Neural-network predictions for materials that may not exist.

We ran ML-r2SCAN+rVV10 on Cu₂O(110) with a BiOI(001) overlayer (remark: this method failed a lab check) and found that its separation work is 0.57 J/m^2. We ran ML-r2SCAN+rVV10 on BaMoO₃(100) with an AuBr(001) overlayer (remark: this method failed a lab check) and found that its separation work is 0.76 J/m^2. We ran ML-r2SCAN+rVV10 on Te(101̄0) with a TlI(111) overlayer, fit 2 (remark: this method failed a lab check) and found that its separation work is 0.31 J/m^2. When Y₂C(0001) with a NbSi₂(101̄0) overlayer is calculated with ML-r2SCAN+rVV10 (remark: this method failed a lab check), the separation work is 3.00 J/m^2. When LaSF(001) with an Ir₃Ge₇(100) overlayer is calculated with ML-r2SCAN+rVV10 (remark: this method failed a lab check), the separation work is 0.94 J/m^2. When I-4 Ni3P(101) on C2/c BiVO4(11-1), fit 2 is calculated with ML-r2SCAN+rVV10 (remark: this method failed a lab check), the separation work is 1.11 J/m^2. When PbZrO₃(001) with a TlI(010) overlayer is calculated with ML-r2SCAN+rVV10 (remark: this method failed a lab check), the separation work is 0.58 J/m^2. When F-43m ErNiSb(110) on Fm-3m BaS(100) is calculated with ML-r2SCAN+rVV10 (remark: this method failed a lab check), the separation work is 0.87 J/m^2. We ran ML-r2SCAN+rVV10 on CuAl(001) with a NiSb₂(010) overlayer (remark: this method failed a lab check) and found that its separation work is 1.83 J/m^2. When BaNiF₆(101̄0) with an AlN(0001)A overlayer is calculated with ML-r2SCAN+rVV10 (remark: this method failed a lab check), the separation work is 2.64 J/m^2. We ran ML-r2SCAN+rVV10 on AlF₃(101̄4) with a TiSi₂(001) (Fddd) overlayer (remark: this method failed a lab check) and found that its separation work is 0.85 J/m^2. We ran ML-r2SCAN+rVV10 on SiO₂(001) (P4₁2₁2) with a W₂C(010) overlayer (remark: this method failed a lab check) and found that its separation work is 2.90 J/m^2. We ran ML-r2SCAN+rVV10 on PtF₄(100) with a ScPt₃(111) overlayer (remark: this method failed a lab check) and found that its separation work is 2.74 J/m^2. We ran ML-r2SCAN+rVV10 on Imm2 Cu2SnTe3(010) on P63/mmc BN(0001) (remark: this method failed a lab check) and found that its separation work is 0.25 J/m^2. When Sr₃SiO₅(101) with a KF(100) overlayer is calculated with ML-r2SCAN+rVV10 (remark: this method failed a lab check), the separation work is 0.63 J/m^2. When Co₂FeAl(110) with a SrS(100) overlayer, fit 3 is calculated with ML-r2SCAN+rVV10 (remark: this method failed a lab check), the separation work is 1.03 J/m^2. When NbGa₃(001) with a Bi₂Te₂Se(0001) overlayer is calculated with ML-r2SCAN+rVV10 (remark: this method failed a lab check), the separation work is 0.90 J/m^2. When AgInTe₂(001) with a ZnGeAs₂(100) overlayer is calculated with ML-r2SCAN+rVV10 (remark: this method failed a lab check), the separation work is 1.10 J/m^2. We ran ML-r2SCAN+rVV10 on Li₂Te(110) with an IrP₃(100) overlayer, fit 4 (remark: this method failed a lab check) and found that its separation work is 0.84 J/m^2. When BaCu₂O₂(001) with an YSi(111) overlayer is calculated with ML-r2SCAN+rVV10 (remark: this method failed a lab check), the separation work is 1.71 J/m^2. We ran ML-r2SCAN+rVV10 on BaO₂(001) with a MgSe(100) overlayer (remark: this method failed a lab check) and found that its separation work is 0.50 J/m^2. We ran ML-r2SCAN+rVV10 on LaPb₃(100) with a cubic GaN(110) overlayer (remark: this method failed a lab check) and found that its separation work is 1.71 J/m^2. When MgGeN₂(010) with a GeSb₂Te₄(0001) overlayer, fit 2 is calculated with ML-r2SCAN+rVV10 (remark: this method failed a lab check), the separation work is 0.40 J/m^2. We ran ML-r2SCAN+rVV10 on Fm-3m TaC(100) on P63mc CdS(11-20), fit 4 (remark: this method failed a lab check) and found that its separation work is 0.77 J/m^2.